Approximate values from a learned model for known or invented materials (not first-principles results).

ML-r²SCAN with HSE06 band edges predicts that gallium nitride (000-1) with a Mo3Ga overlayer (remark: this method failed a lab check) has an n-type Schottky barrier of 1.02 eV.
ML-r2SCAN gives Au2Ni3La6 (Fd-3m) a formation energy per atom of -0.42 eV per atom.